Neural-network predictions for materials that may not exist:

| Crystal | Symmetry | Method | Shear elastic modulus [GPa] |
|---|---|---|---|
| Ca14MnCu5As14Pd21 | C2/m | ML-PBEsol | 37 |
| SrAu4Sn12 | Im-3 | ML-r²SCAN | 20 |
| Y2Ni2O5 | Imm2 | ML-r2SCAN+U | 55 |
| Mo4WC4 | P4/nmm | ML-r²SCAN | 207 |
| Ba3Al3Ga2Sn3SbAs12 | P2_1/c | ML-r2SCAN+rVV10 | 28 |
| KBaAg2S4 | C222 | ML-r2SCAN+rVV10 | 18 |
| LiCs3AlP3TeS | R3m | ML-r2SCAN+rVV10 | 13 |
| Mn6Be2BAu2O | Pm | ML-r²SCAN | 65 |
| Sc6PtZn3 | P2_1/m | ML-r²SCAN | 36 |
| SrLaGeN3 | Cmce | ML-r²SCAN | 50 |
| ZnMn2Ti3(AsO4)6 | R3 | ML-HSE06 | 46 |
| Hf4Co4ZnSb3 | P-43m | ML-r²SCAN | 75 |
| MgAl3P2 | P3m1 | ML-r2SCAN+rVV10 | 34 |
| La2Ru2C3 | Pm | ML-r²SCAN | 47 |
| La2Rh2Ga4B | P4/mmm | ML-r²SCAN | 49 |
| SrAg2GeSe2S2 | C2 | ML-r2SCAN+rVV10 | 16 |
| Rb4Mo14N21 | P-6 | ML-PBEsol | 63 |
| YSN3 | Pna2_1 | ML-r2SCAN+rVV10 | 69 |
| Nd4MgRu | F-43m | ML-r²SCAN | 21 |
| TiIr2Ga2 | Imm2 | ML-r²SCAN | 79 |
| In2GaMo2O8 | Cc | ML-r2SCAN+U | 61 |
| TiRhPdZn | Pmmm | ML-r²SCAN | 65 |
| Li4BaSrMgSi2N6 | P1 | ML-r²SCAN | 58 |
| FeMg7Be8 | P4bm | ML-r²SCAN | 50 |